1. amorphous P0.65Hf0.28Si0.07Ox: ML-r2SCAN+rVV10 (remark: a learned potential made the glass) Young modulus 64 GPa
2. amorphous Y0.61Ta0.29Si0.1Ox: ML-r2SCAN+rVV10 (remark: a learned potential made the glass) Young modulus 107 GPa
3. amorphous Cu–Al (59 at.% Cu and 41 at.% Al): ML-r²SCAN (remark: a learned potential made the glass; the modulus is about 15% above a fully relaxed glass's) Young modulus 110 GPa
4. amorphous Ti0.54Nb0.32Zr0.14Ox: ML-r2SCAN+rVV10 (remark: a learned potential made the glass) Young modulus 107 GPa
5. amorphous Si81Ni19 oxynitride with 8% N: ML-r2SCAN+rVV10 (remark: a learned potential made the glass) Young modulus 78 GPa
6. amorphous Si-Al-O-N (cation ratio Si:Al = 84:16, N/(N+O) = 0.31): ML-r2SCAN+rVV10 (remark: a learned potential made the glass) Young modulus 128 GPa
7. amorphous Si-Ti-O-N (cation ratio Si:Ti = 66:34, N/(N+O) = 0.09): ML-r2SCAN+rVV10 (remark: a learned potential made the glass) Young modulus 80 GPa
8. amorphous Si0.59Ta0.25Sn0.16Ox: ML-r2SCAN+rVV10 (remark: a learned potential made the glass) Young modulus 70 GPa
9. amorphous Hf-Al-O-N (cation ratio Hf:Al = 90:10, N/(N+O) = 0.49): ML-r2SCAN+rVV10 (remark: a learned potential made the glass) Young modulus 168 GPa
10. amorphous Al55La25Si20 oxide: ML-r2SCAN+rVV10 (remark: a learned potential made the glass) Young modulus 98 GPa
11. amorphous Sn–Te (23 at.% Sn and 77 at.% Te): ML-r2SCAN+rVV10 (remark: a learned potential made the glass) Young modulus 22.4 GPa
12. amorphous In0.28Ge0.24Ga0.24Sn0.24Ox: ML-r2SCAN+rVV10 (remark: a learned potential made the glass) Young modulus 106 GPa
13. amorphous Y0.65Zn0.17P0.13La0.05Ox: ML-r2SCAN+rVV10 (remark: a learned potential made the glass) Young modulus 99 GPa
14. amorphous LaMgOx (La:Mg = 80:20): ML-r2SCAN+rVV10 (remark: a learned potential made the glass) Young modulus 81 GPa
15. amorphous Hf53Al20Ta14La13 oxide: ML-r2SCAN+rVV10 (remark: a learned potential made the glass) Young modulus 129 GPa
16. amorphous La–H (54 at.% La and 46 at.% H, ρ = 2.053 g/cm³): ML-r2SCAN+rVV10 (remark: a learned potential made the glass) Young modulus 44.7 GPa
17. amorphous Y0.41Hf0.36Si0.23Ox: ML-r2SCAN+rVV10 (remark: a learned potential made the glass) Young modulus 114 GPa
18. amorphous Ta–Ag–Se (49 at.% Ta, 10 at.% Ag and 41 at.% Se): ML-r2SCAN+rVV10 (remark: a learned potential made the glass) Young modulus 73 GPa
19. amorphous Zr41Co27Si21Sn11 oxide: ML-r2SCAN+rVV10 (remark: a learned potential made the glass) Young modulus 107 GPa
20. amorphous silicon-boron (84 at.% Si and 16 at.% B): ML-r²SCAN (remark: a learned potential made the glass; the modulus is about 15% above a fully relaxed glass's) Young modulus 102 GPa
21. amorphous germanium tin oxide (Sn/(Ge+Sn) = 0.38): ML-r2SCAN+rVV10 (remark: a learned potential made the glass) Young modulus 72 GPa
22. amorphous Nb-Sc-Ta-O-N (cation ratio Nb:Sc:Ta = 68:21:11, N/(N+O) = 0.11): ML-r2SCAN+rVV10 (remark: a learned potential made the glass) Young modulus 99 GPa
23. amorphous Hf0.67Si0.24Y0.09Ox: ML-r2SCAN+rVV10 (remark: a learned potential made the glass) Young modulus 123 GPa
24. amorphous Fe–Ti–Ga–B (62 at.% Fe, 11 at.% Ti, 9 at.% Ga and 18 at.% B): ML-r²SCAN (remark: a learned potential made the glass; the modulus is about 15% above a fully relaxed glass's) Young modulus 152 GPa